Surrogate-model predictions

hexagonal Ru (0001)/cubic Li₂Se (110)
functional: ML-predicted r²SCAN+rVV10
remark: this method failed a lab check: work of separation
work per unit area to separate the interface into two free surfaces: 1.36 J/m2

rhombohedral ZrCl₂ (0001)/InSe (0001) [P6̄m2]
functional: ML-predicted r²SCAN+rVV10
work per unit area to separate the interface into two free surfaces: 0.22 J/m2

hexagonal NaO (0001)/monoclinic V₂O₅ (001)
functional: ML-predicted r²SCAN+rVV10
work per unit area to separate the interface into two free surfaces: 1 J/m2

Fd-3m LaPt2(111) on Pnna SnWO4(010)
functional: ML-predicted r²SCAN+rVV10
remark: this method failed a lab check: work of separation
work per unit area to separate the interface into two free surfaces: 3.15 J/m2

cubic HoMg (100)/TaN (101̄1) [P6̄2m]
functional: ML-predicted r²SCAN+rVV10
work per unit area to separate the interface into two free surfaces: 3.26 J/m2

P3221 CaIr2P2(10-10) on Cc Cu2GeSe3(010)
functional: ML-predicted r²SCAN+rVV10
work per unit area to separate the interface into two free surfaces: 1.39 J/m2

Ta₂O₅ (111) covered by Al (001)
functional: ML-predicted r²SCAN+rVV10
remark: this method failed a lab check: a work of adhesion's change between two substrates
reversible work per unit area to separate the interface into two free surfaces: 0.97 J/m2

orthorhombic SiSe₂ (100)/tetragonal BaCu₂O₂ (100)
functional: ML-predicted r²SCAN+rVV10
work per unit area to separate the interface into two free surfaces: 0.41 J/m2